Surrogate-model predictions for real and hypothetical materials (not calculations).

1. TbTeF in P21/m, Sb on Te's site, in the growth that favours it most: ML-r2SCAN with HSE06 band edges (remark: further charges may be stable) formation energy with Fermi level in mid gap 0.92 eV
2. SrThCo4 in F-43m, No. 216: ML-DFT (PBEsol) bulk modulus 123 GPa